Estimated by a model fitted to DFT

When a vacancy on the Si site beside Zn replacing a Si atom in 4H-SiC (P63mc) is calculated with ML-HSE06, the binding energy of the neutral pair is 0.94 eV.

We ran ML-predicted HSE06 on a nearest-neighbor pair of Be substituting for Hf and Ba replacing a Hf atom in monoclinic HfO2 and found that its charge-conserving binding energy for Ba_Hf(-1) + Be_Hf(-2) → Ba_Hf–Be_Hf(-3) is 1.46 eV.

We ran ML-estimated HSE06 on a S atom occupying a P site beside Ga substituting for P in zinc-blende InP (F-43m) and found that its binding energy with the Fermi level at mid-gap is 0.26 eV.

We ran surrogate HSE06 on a nearest-neighbor pair of substitutional Al on the Si sublattice and Ag on the Si site in diamond cubic Si (Fd-3m) and found that its pair binding energy at total charge 0 is 1.21 eV.

We ran ML-HSE06 on the Cd_C-Sn_C pair in C (Fd-3m) and found that its binding energy (positive if they attract) (Cd_C(-2) + Sn_C(0) → Cd_C–Sn_C(-2)) is -0.87 eV.

We ran ML-estimated HSE06 on a single Cl interstitial as a nearest neighbour of Ga on the Sn sublattice in rutile SnO2 (P42/mnm) and found that its binding energy (attraction positive) for Ga_Sn(-1) + Cl_i(+1) → Ga_Sn–Cl_i(0) is 0.99 eV.

We ran estimated HSE06 on Ag in place of one Ga atom paired with interstitial F in crystalline InGaZnO4, with Ga and Zn ordered in rows and found that its pair binding energy at total charge -1 is 1.05 eV.

We ran surrogate HSE06 on interstitial Sb atoms carrying total charge -1 in rhombohedral LiTaO3 and found that its energy barrier for diffusion (excluding formation) is 0.74 eV.

When the nearest-neighbour pair of substitutional Si on the Ge site and a single Mn atom replacing Ge in diamond-cubic Ge is calculated with surrogate HSE06 (remark: shallow levels aren't counted), the +1/0 level, VBM-referenced is 0.08 eV.

When the P-on-O substitution in the first coordination shell of a single Y atom replacing Hf in HfSiO4 (I41/amd) is calculated with ML-estimated HSE06, the association energy for P_O(+5) + Y_Hf(-1) → P_O–Y_Hf(+4) is 1.95 eV.

When diffusing Zr interstitials in charge state 0 in Al2O3 (C2/m) (θ-phase) is calculated with ML-HSE06, the migration barrier is 0.64 eV.

We ran ML-estimated HSE06 on the interstitial Pd atom, q = +3 in Y2O3 (Ia-3) (bixbyite) and found that its migration barrier is 1.74 eV.

When substitutional yttrium on the silicon sublattice beside carbon substituting for silicon in β-Si3N4 is calculated with ML-predicted HSE06, the energy released by the reaction C_Si(0) + Y_Si(-1) → C_Si–Y_Si(-1) is 0.95 eV.

When the first-neighbour pair formed by Y occupying one Zr site and the Na_i defect in HfZrO4 (Pc) (an ordered alloy) is calculated with ML-estimated HSE06, the energy released by the reaction Y_Zr(-1) + Na_i(+1) → Y_Zr–Na_i(0) is 0.22 eV.

When Hf on Zn's site next to Y on Zn's site in zinc-blende ZnSe is calculated with ML-estimated HSE06, the binding energy for Hf_Zn(+2) + Y_Zn(+1) → Hf_Zn–Y_Zn(+3) is -0.61 eV.

We ran ML-predicted HSE06 on a nearest-neighbor pair of Ta in place of one Zr atom and I replacing an O atom in monoclinic ZrO2 (remark: shallow levels aren't counted) and found that its thermodynamic +1/0 level above the valence band is 4.52 eV.

When a complex of substitutional Al on the Ga site and the Te_N substitutional defect at nearest-neighbour separation in α-GaN is calculated with ML-predicted HSE06 (remark: shallow levels aren't counted), the charge transition level (+2/+1) below the conduction band minimum is 3.02 eV.

We ran ML-estimated HSE06 on Lu substituting for Si next to substitutional P on the Si sublattice in α-quartz SiO2 and found that its binding energy at E_F = the conduction band's bottom is 0.37 eV.

We ran ML-estimated HSE06 on Zn substituting for Ga as a nearest neighbour of Cu occupying one Ga site in β-Ga2O3 (remark: shallow levels aren't counted) and found that its thermodynamic +1/0 level above the valence band is 0.76 eV.

When Se on the N site paired with a N vacancy in charge state -2 in bulk hexagonal BN is calculated with ML-estimated HSE06, the migration barrier is 5.9 eV.

When C substituting for O directly beside a single N interstitial in bixbyite In2O3 (Ia-3) is calculated with estimated HSE06, the equilibrium binding energy at the conduction band's bottom is 2.83 eV.

When a complex of a vacant zirconium site and an extra, interstitial manganese atom in zircon, ZrSiO4 is calculated with estimated HSE06 (remark: shallow levels aren't counted), the +3/+2 level, VBM-referenced is 0.82 eV.

When substitutional Si on the As site paired with a single Li atom replacing Ga at nearest-neighbour distance in zinc-blende GaAs is calculated with ML-predicted HSE06 (remark: shallow levels aren't counted), the energy of the -1/-2 transition above the valence band top is 0.73 eV.

We ran estimated HSE06 on the Si_Te-Li_i complex in ZnTe (F-43m) and found that its binding energy of the neutral pair is 1.84 eV.

We ran surrogate HSE06 on the V_Be-N_i pair in wurtzite BeO (P63mc) and found that its charge-conserving binding energy for v_Be(-2) + N_i(+1) → v_Be–N_i(-1) is 3.83 eV.

We ran ML-estimated HSE06 on Pd migration by the interstitial mechanism in AlAs (F-43m) (zinc-blende, charge 0) and found that its migration barrier is 0.47 eV.

When Re substituting for Al and Ge substituting for Al side by side in w-AlN is calculated with estimated HSE06 (remark: shallow levels aren't counted), the +1/0 level below the conduction band minimum is 1.61 eV.

We ran surrogate HSE06 on Al on Si's site next to interstitial Ni in orthorhombic Si2N2O (remark: shallow levels aren't counted) and found that its 0/-1 charge-state transition energy above the VBM is 3.4 eV.

We ran ML-HSE06 on the Cl_i-Cu_i pair in hexagonal La2O3 (remark: shallow levels aren't counted) and found that its ε(+3/+2) − E_V is 1.8 eV.

We ran surrogate HSE06 on C occupying one Zn site with the Zn monovacancy as its nearest neighbour in cubic ZnS and found that its binding energy when E_F lies at the valence band's top is 0.78 eV.

We ran ML-r2SCAN on the +3 state of Co(i) in Sc2O3 (bixbyite) and found that its rate-limiting migration barrier is 2.09 eV.

When a complex of a Sc_Ga substitution and a H_i interstitial in zinc-blende GaP is calculated with estimated HSE06, the binding energy associated with Sc_Ga(0) + H_i(-1) → Sc_Ga–H_i(-1) is 0.4 eV.